Machine-learning estimates, not calculations

crystal & symmetry & case & functional & remark & result \\
\hline
gallium(III) arsenide & - & Nb incorporated on the Ga sublattice paired with an As vacancy (Nb$_\text{Ga}$–V$_\text{As}$) & surrogate HSE06 hybrid DFT & - & binding energy (positive if they attract) (between neutral defects) 1.3 eV \\
Si2N2O & Cmc21 & F on N's site next to Hf on Si's site & ML-HSE06 hybrid DFT & shallow levels aren't counted & transition level above valence band (+2/0) 2.79 eV \\
C-type yttria & - & Fe incorporated on the Y sublattice paired with Hf incorporated on the Y sublattice (Fe$_\text{Y}$–Hf$_\text{Y}$) & ML-predicted HSE06 hybrid DFT & - & binding energy (positive if they attract) (Fe_Y(0) + Hf_Y(+1) → Fe_Y–Hf_Y(+1)) 0.11 eV \\
4H-silicon carbide & - & Cl incorporated on the Si sublattice paired with O incorporated on the C sublattice (Cl$_\text{Si}$–O$_\text{C}$) & surrogate HSE06 hybrid DFT & - & binding energy (positive if they attract) (Cl_Si(+1) + O_C(+2) → Cl_Si–O_C(+3)) 0.68 eV \\
antiferrodistortive STO & - & B incorporated on the Ti sublattice paired with a Ni interstitial (B$_\text{Ti}$–Ni$_\text{i}$) & surrogate HSE06 hybrid DFT & - & binding energy (positive if they attract) (B_Ti(-1) + Ni_i(+1) → B_Ti–Ni_i(0)) 0.82 eV \\
orthorhombic hafnia & Pca2$_{1}$ & Hf vacancy paired with a Mn interstitial (V$_\text{Hf}$–Mn$_\text{i}$) & ML-predicted HSE06 hybrid DFT & - & binding energy (positive if they attract) (v_Hf(-4) + Mn_i(-1) → v_Hf–Mn_i(-5)) 0.34 eV \\
C-type scandia & - & Cu incorporated on the Sc sublattice paired with Lu incorporated on the Sc sublattice (Cu$_\text{Sc}$–Lu$_\text{Sc}$) & estimated HSE06 hybrid DFT & - & binding energy (positive if they attract) (Cu_Sc(+1) + Lu_Sc(+1) → Cu_Sc–Lu_Sc(+2)) 0.29 eV \\
aluminum nitride & - & P incorporated on the Al sublattice paired with a Na interstitial (P$_\text{Al}$–Na$_\text{i}$) & ML-HSE06 hybrid DFT & - & binding energy (positive if they attract) (P_Al(0) + Na_i(+1) → P_Al–Na_i(+1)) 0.67 eV \\
ZnTe & F-43m & vacancy of Zn next to interstitial Be & ML-estimated HSE06 hybrid DFT & - & binding energy (positive if they attract) (v_Zn(-2) + Be_i(+2) → v_Zn–Be_i(0)) 2.12 eV \\
magnesia & - & Li incorporated on the Mg sublattice paired with Te incorporated on the O sublattice (Li$_\text{Mg}$–Te$_\text{O}$) & ML-estimated HSE06 hybrid DFT & - & binding energy (positive if they attract) (Li_Mg(-1) + Te_O(0) → Li_Mg–Te_O(-1)) 0.58 eV \\
cuprite copper(I) oxide & - & Ge$_\text{i}$ diffusion, neutral & estimated r2SCAN meta-GGA & - & migration barrier 0.47 eV \\
ordered ferroelectric HZO & - & Fe$_\text{i}$ diffusion, +1 charge state & surrogate r2SCAN meta-GGA & - & migration barrier 1.9 eV \\